formula  method  remark  predicted E_g (Tauc) [eV]
amorphous Si₀.₇₁Al₀.₂₉O₀.₅₇₁N₀.₈₅₆  ML-r2SCAN with HSE06's shift  a learned potential made the glass; this method failed a lab check  5.00